Values estimated by a neural network for known or invented materials (not calculations):

When NaSr2ReO6 (space group P21/c) (at 300 K) is calculated with ML-r²SCAN, the phonon thermal conductivity of the isotopically pure crystal is 1.94 W m⁻¹ K⁻¹.

When orthorhombic bismuth fluoride BiF<sub>3</sub> (space group Cmcm, orthorhombic) is calculated with ML-r²SCAN, the electronic part of the relative permittivity (ε<sub>el</sub>) is 3.41.

When Ni16MgSi7O32 (space group P1) is calculated with ML-r²SCAN+U, the B<sub>0</sub> is 167 GPa.

We ran ML-r²SCAN+rVV10 with HSE06 band edges on an I4/mmm diplatinum silicide (112)/P6<sub>3</sub>mc lead iodide (0001) [4H polytype] Schottky contact (remark: this method failed a lab check) and found that its n-type Schottky barrier height is 0.23 eV.